DyAu3B2 in No. 83
functional: ML-r²SCAN
ρλ along the most favorable axis: 13 ×10⁻¹⁶ Ω m²

Sc2GeS in P-6
functional: ML-r²SCAN
ρλ along the most favorable axis: 31 ×10⁻¹⁶ Ω m²

ZrV2In6 in No. 12
functional: ML-r²SCAN+rVV10
ρλ along the most favorable axis: 23 ×10⁻¹⁶ Ω m²

Ba2PtGa5 in No. 107
functional: ML-r²SCAN+rVV10
ρλ along the most favorable axis: 18 ×10⁻¹⁶ Ω m²

TiZnTcRh in Cmmm
functional: ML-r²SCAN
ρλ along the most favorable axis: 10 ×10⁻¹⁶ Ω m²

SnPtSi in No. 109
functional: ML-r²SCAN
ρλ along the most favorable axis: 16 ×10⁻¹⁶ Ω m²

Ta2Mo4Ga3C3 in C2/c
functional: ML-r²SCAN
ρλ along the most favorable axis: 12 ×10⁻¹⁶ Ω m²

LaV2IrAu4 in R-3m
functional: ML-r²SCAN
ρλ along the most favorable axis: 18 ×10⁻¹⁶ Ω m²

Ta5Pt4Ni in No. 123
functional: ML-r²SCAN
ρλ along the most favorable axis: 8 ×10⁻¹⁶ Ω m²

Y2ZrGa8 in No. 123
functional: ML-r²SCAN
ρλ along the most favorable axis: 13 ×10⁻¹⁶ Ω m²

LaPdNiSb2 in No. 129
functional: ML-r²SCAN
ρλ along the most favorable axis: 18 ×10⁻¹⁶ Ω m²

YScTeSe in No. 194
functional: ML-r²SCAN
ρλ along the most favorable axis: 33 ×10⁻¹⁶ Ω m²

Zr3Cr2V in No. 123
functional: ML-r²SCAN
ρλ along the most favorable axis: 15 ×10⁻¹⁶ Ω m²

CdRh6Si4 in No. 187
functional: ML-r²SCAN
ρλ along the most favorable axis: 18 ×10⁻¹⁶ Ω m²

Cs2Sc2Sb2S in No. 139
functional: ML-r²SCAN+rVV10
ρλ along the most favorable axis: 84 ×10⁻¹⁶ Ω m²

Mg5Au2Sb in No. 140
functional: ML-r²SCAN
ρλ along the most favorable axis: 18 ×10⁻¹⁶ Ω m²

Pt5Co3 in No. 123
functional: ML-r²SCAN
ρλ along the most favorable axis: 6.3 ×10⁻¹⁶ Ω m²

Co3PtZn4 in No. 166
functional: ML-r²SCAN
ρλ along the most favorable axis: 12 ×10⁻¹⁶ Ω m²

Mg2GaAsSb in No. 59
functional: ML-r²SCAN+rVV10
ρλ along the most favorable axis: 12 ×10⁻¹⁶ Ω m²

SrY4Rh2 in No. 46
functional: ML-r²SCAN
ρλ along the most favorable axis: 30 ×10⁻¹⁶ Ω m²

Ti10Al6V3Ga3Se2 in No. 99
functional: ML-r²SCAN
ρλ along the most favorable axis: 21 ×10⁻¹⁶ Ω m²

Au2La5Ni3 in No. 72
functional: ML-r²SCAN
ρλ along the most favorable axis: 22 ×10⁻¹⁶ Ω m²

BaSrY4Au8 in No. 155
functional: ML-r²SCAN
ρλ along the most favorable axis: 18 ×10⁻¹⁶ Ω m²

SrPtAl in Pnma
functional: ML-r²SCAN
ρλ along the most favorable axis: 12 ×10⁻¹⁶ Ω m²

Zr3Ni8Ir in No. 166
functional: ML-r²SCAN
ρλ along the most favorable axis: 15 ×10⁻¹⁶ Ω m²

CrCoPt6 in No. 123
functional: ML-r²SCAN
ρλ along the most favorable axis: 7 ×10⁻¹⁶ Ω m²

La7Sn4GePd24Ru4 in C2/m
functional: ML-r²SCAN
ρλ along the most favorable axis: 23 ×10⁻¹⁶ Ω m²

Ca2Au2Sn in No. 55
functional: ML-r²SCAN
ρλ along the most favorable axis: 14 ×10⁻¹⁶ Ω m²

Ni2FeTe2 in No. 11
functional: ML-r²SCAN
ρλ along the most favorable axis: 15 ×10⁻¹⁶ Ω m²

YPBSe in No. 129
functional: ML-r²SCAN
ρλ along the most favorable axis: 15 ×10⁻¹⁶ Ω m²

Zr3Pd2CuAu2Ag in No. 38
functional: ML-r²SCAN
ρλ along the most favorable axis: 11 ×10⁻¹⁶ Ω m²

Ba4Zn3Ga in No. 25
functional: ML-r²SCAN
ρλ along the most favorable axis: 19 ×10⁻¹⁶ Ω m²